Approximate values from a learned model for known or invented materials (not first-principles results).

With ML-HSE06 + SOC, we obtain for GaAs0.3125P0.6875/In0.6875Al0.3125As0.5P0.5 on GaAs(001) (remark: this method failed a lab check) a conduction band offset of the second layer with respect to the first layer of -0.1 eV.
With ML-RPBE, we obtain for the (111) surface of Li3TiN2 (Ia-3) an energy of nitrogen adsorption with the revised Perdew–Burke–Ernzerhof (RPBE) functional of -0.3 eV.
Calculations on cubic cesium manganese chloride with ML-r2SCAN+U and HSE06 yield an ε(0) of 8.
Calculations on the indium–tantalum anti-site defect pair in Ta2Nb2In (C2/m) (charge: 0) with ML-r2SCAN yield a ΔE for site exchange of a nearby atom pair of 0.5 eV.